Machine-learning estimates, not calculations

- α-GaN, Cr in an interstitial position paired with a Si-on-Ga substitution: surrogate HSE06 pair binding energy for neutral pair from neutral constituents (positive if bound) 0.25 eV
- BN [F-43m], Li in an interstitial position paired with a Sb-on-B substitution: ML-HSE06 pair binding energy for EF at the VBM (positive if bound) -1.13 eV
- c-Si, vanadium on a lattice site paired with P on a lattice site: ML-HSE06 pair binding energy for neutral pair from neutral constituents (positive if bound) 1.1 eV
- wurtzite AlN, Sn-on-Al substitution paired with a Si-on-Al substitution: ML-HSE06 pair binding energy for Si_Al• + Sn_Al′ ⇌ (Si_Al-Sn_Al)× (positive if bound) 0.81 eV